Estimated by a model fitted to DFT

We ran ML-predicted HSE06 on Fe on Ga's site next to Y on Ga's site in zinc-blende GaAs and found that its binding energy for Fe_Ga(0) + Y_Ga(0) → Fe_Ga–Y_Ga(0) is 0.09 eV. When the Zr_i defect with the In_Hf substitutional defect as its nearest neighbour in HfZrO4 in Pc (an ordered alloy) is calculated with ML-estimated HSE06 (remark: shallow levels aren't counted), the -2/-3 level, VBM-referenced is 5.25 eV. When a nearest-neighbor pair of a vacant Hf site and substitutional N on the O sublattice in monoclinic HfO2 is calculated with ML-estimated HSE06, the binding energy (positive if they attract) (N_O(-1) + v_Hf(-2) → N_O–v_Hf(-3)) is 1.37 eV. We ran estimated HSE06 on one Hf atom in place of a host Si atom with substitutional S on the Si site as its nearest neighbour in Si-I and found that its binding energy (attraction positive) for Hf_Si(0) + S_Si(+2) → Hf_Si–S_Si(+2) is 0.76 eV.